Crystal & Symmetry & Case & Functional & Energy to exchange two nearby atoms [eV] \\
\hline
YThGe2 & Cmcm & Th and Ge on each other's sites, charge: 0 & ML-DFT-r2SCAN & 3.78 \\
Sb2SeS & P63/mmc & Sb and Se on each other's sites, charge: 0 & ML-r²SCAN+rVV10 & 0.39 \\
Bi₁₂SiO₂₀ & I23 & bismuth–silicon anti-site defect pair, charge: 0 & ML-DFT-r2SCAN & 1.89 \\
SbMnVO5 & P-1 & Sb and Mn on each other's sites, charge: 0 & ML-r²SCAN+U & 1.42 \\
Sr₆Mg₂Sn₉Pt₂Rh₈ & Cmmm & tin–rhodium anti-site defect pair, charge: 0 & ML-DFT-r2SCAN & 1.40 \\
Mn₃Ga & Pm-3n & gallium–manganese anti-site defect pair, charge: 0 & ML-DFT-r2SCAN & 0.65 \\
MgSnSe₂ & Pmn2₁ & magnesium–tin anti-site defect pair, charge: 0 & ML-r²SCAN+rVV10 & 0.47 \\
SnZn₆Ga₅ & Cmmm & gallium–tin anti-site defect pair, charge: 0 & ML-DFT-r2SCAN & -0.16 \\
Na₂PbS₂ & P-3 & sulfur–sodium anti-site defect pair, charge: 0 & ML-DFT-r2SCAN & 3.01 \\
CuBe₂GaTe₄ & I-42m & beryllium–copper anti-site defect pair, charge: 0 & ML-r²SCAN+rVV10 & 0.13 \\
Fe₄Rh₃Ir₉ & Pm-3m & rhodium–iridium anti-site defect pair, charge: 0 & ML-DFT-r2SCAN & -0.19 \\
Ca₈ZrTi₇O₂₄ & I4mm & titanium–zirconium anti-site defect pair, charge: 0 & ML-DFT-r2SCAN & -0.26 \\
La₆MoO₁₂ & R-3 & lanthanum–molybdenum anti-site defect pair, charge: 0 & ML-DFT-r2SCAN & 1.30 \\
Cd₃RaFe₂O₈ & R-3m & cadmium–iron anti-site defect pair, charge: 0 & ML-r²SCAN+U & 1.12 \\
B₄SbAs₃ & P-43m & arsenic–antimony anti-site defect pair, charge: 0 & ML-r²SCAN+rVV10 & -0.29 \\
Ti₆Zn₅Sn & Cmmm & tin–zinc anti-site defect pair, charge: 0 & ML-DFT-r2SCAN & 0.15 \\